ML-r²SCAN+rVV10 gives γ-Ca$_2$GeO$_4$ (101) on top of monoclinic Lu$_2$SiO$_5$ (10$\bar{1}$) an interfacial dipole of -2.40 eV.
ML-r²SCAN+rVV10 predicts that columbite-type CaNb$_2$O$_6$ (100) on top of hexagonal MoS$_2$ (0001) has an interfacial dipole of -0.78 eV.
ML-r²SCAN+rVV10 predicts that hexagonal cadmium sulfide (10-10) with a rhombohedral lithium cobalt oxide (10-14) overlayer has an interfacial dipole of -0.78 eV.
ML-r²SCAN+rVV10 gives face-centered cubic Pt (111) on top of trigonal SiO$_2$ (10$\bar{1}$0) an interfacial dipole of -1.43 eV.
ML-r²SCAN+rVV10 predicts that tetragonal MoSi$_2$ (101) on top of TiO$_2$ (110) [P4$_2$/mnm] has an interfacial dipole of 0.13 eV.
ML-r²SCAN+rVV10 predicts that SnSe (100) [Pnma] on top of tetragonal AlInAs$_2$ (100) [zincblende (110)] has an interfacial dipole of -0.65 eV.
ML-r²SCAN+rVV10 gives Fm-3m SrF2(110) on Pnma CaTiO3(010) an interfacial dipole of -1.64 eV.
ML-r²SCAN+rVV10 predicts that P-4m2 Si3Ge(112) [diamond structure (110)] on Fm-3m Na2Te(110) has an interfacial dipole of 1.84 eV.